Calculated results with some random noise added

We ran approximate HSE06 on a carbon substitutional on aluminum paired with a silicon substitutional on aluminum in α-alumina (remark: C_Al–Si_Al(-2) has rearranged away from the named sites; the host may rearrange around C_Al–Si_Al(-2); C_Al–Si_Al(-3) has rearranged away from the named sites; the host may rearrange around C_Al–Si_Al(-3)) and found that its transition level above valence band (-2/-3) is 6.14 eV.
When a magnesium substitutional on zirconium paired with the oxygen vacancy in monoclinic zirconia (P2₁/c, no. 14) is calculated with approximate HSE06, the transition level above valence band (0/-1) is 4.5 eV.
We ran approximate HSE06 on an aluminum substitutional on zirconium paired with a silicon substitutional on hafnium in HfZrO₄ (HZO) (Pc, no. 7) (ordered alloy structure) (remark: the host may rearrange around Al_Zr–Si_Hf(+1)) and found that its transition level above valence band (+1/0) is 0.58 eV.
When a carbon substitutional on oxygen paired with a niobium substitutional on hafnium in m-hafnium oxide is calculated with approximate HSE06 (remark: C_O–Nb_Hf(+7) may not be converged; C_O–Nb_Hf(+5) may not be converged), the transition level above valence band (+7/+5) is 1.98 eV.